Formula	Space group	System	Theory	Surface energy [J/m2]
titanium(IV) nitride	P2/c	(0 0 1)-oriented surface	ML-DFT (r2SCAN)	1.23
Ca₂Li₃SbN₄	P2₁/m	(1 0 0)-oriented surface	ML-DFT (r2SCAN)	0.94